Surrogate-model predictions

surrogate r²SCAN+rVV10 run on V₈N(110) on a hexagonal MoTe₂(0001) substrate (remark: this method failed a lab check: work of separation) finished: interface separation energy = 1.7 J/m2
surrogate r²SCAN+rVV10 run on R-3 La4Ti3O12(10-14) on Pbcn Rh2O3(100) finished: interface separation energy = 1.8 J/m2
surrogate r²SCAN+rVV10 run on interface between Sb(0001) and O-terminated delafossite-type PdCoO₂(0001) (remark: this method has passed no lab check, and failed one on pairs that react) finished: work of interfacial separation per unit area = 1.5 J/m2
surrogate r²SCAN+rVV10 run on tetragonal HfO₂(101) on an InSe(0001) [P6̄m2] substrate finished: interface separation energy = 0.3 J/m2
surrogate r²SCAN+rVV10 run on P63/mcm Y5Si3(0001) on Fm-3m Al(100) finished: interface separation energy = 2.3 J/m2
surrogate r²SCAN+rVV10 run on LaPd₃(110) on a trigonal GeO₂(101̄1) substrate (remark: this method failed a lab check: work of separation) finished: interface separation energy = 2.4 J/m2
surrogate r²SCAN+rVV10 run on NbRh₃(110) on a Pd₂Si(101̄0) substrate finished: interface separation energy = 3.9 J/m2
surrogate r²SCAN+rVV10 run on rhombohedral LaAlO₃(101̄4) on a NdRhO₃(100) substrate finished: interface separation energy = 3.5 J/m2
surrogate r²SCAN+rVV10 run on Cu(111) on a HfGe₂(010) substrate finished: interface separation energy = 2.9 J/m2
surrogate r²SCAN+rVV10 run on Co₂B(101) on a ScPd₃(100) substrate finished: interface separation energy = 3.9 J/m2
surrogate r²SCAN+rVV10 run on W₂C(111) on a SrO₂(001) substrate (remark: this method failed a lab check: work of separation) finished: interface separation energy = 4 J/m2
surrogate r²SCAN+rVV10 run on LiPd(0001) on a CoCr₂O₄(100) substrate (remark: this method failed a lab check: work of separation) finished: interface separation energy = 3.1 J/m2
surrogate r²SCAN+rVV10 run on Nb₂GaC(0001) on a HgIn(112̄0) substrate finished: interface separation energy = 2.9 J/m2
surrogate r²SCAN+rVV10 run on Pm-3m LaMg(110) on P21/c Ca3WO6(001) (remark: this method failed a lab check: work of separation) finished: interface separation energy = 1.4 J/m2
surrogate r²SCAN+rVV10 run on interface between Ca(111) and scheelite-type PbWO₄(101) (remark: this method failed a lab check: a work of adhesion's change between two substrates) finished: work of interfacial separation per unit area = 1.4 J/m2
surrogate r²SCAN+rVV10 run on Cr(111) on a CoF₂(101) substrate (remark: this method failed a lab check: work of separation) finished: interface separation energy = 1.6 J/m2
surrogate r²SCAN+rVV10 run on hexagonal NbN(101̄0) on a NdCd(110) substrate finished: interface separation energy = 2.3 J/m2
surrogate r²SCAN+rVV10 run on P63/mmc BN(0001) on Pbam Ca2SnO4(111) finished: interface separation energy = 0.5 J/m2
surrogate r²SCAN+rVV10 run on MoN(101̄0) on a K₂PtS₂(011) substrate (remark: this method failed a lab check: work of separation) finished: interface separation energy = 0.7 J/m2
surrogate r²SCAN+rVV10 run on Ir₂P(110) on a MnF₂(100) substrate (remark: this method failed a lab check: work of separation) finished: interface separation energy = 0.6 J/m2
surrogate r²SCAN+rVV10 run on Pm-3m NdZn(110) on Fd-3m MgSc2S4(110) (remark: this method failed a lab check: work of separation) finished: interface separation energy = 1.4 J/m2
surrogate r²SCAN+rVV10 run on YAg(111) on a NiSi₂(111) substrate finished: interface separation energy = 2.5 J/m2
surrogate r²SCAN+rVV10 run on Ti(0001) on a ZrN(100) substrate finished: interface separation energy = 3.5 J/m2
surrogate r²SCAN+rVV10 run on interface between La(111) and HfO₂(1̄11) (baddeleyite type) (remark: this method failed a lab check: a work of adhesion's change between two substrates) finished: work of interfacial separation per unit area = 1.6 J/m2